ML estimates for materials that may not exist

We ran ML-r2SCAN on N₄Ni₃Ti (space group I4̄2m, No. 121) and found that its maximum magnetic moment on an individual atom is 0.81 Bohr magnetons.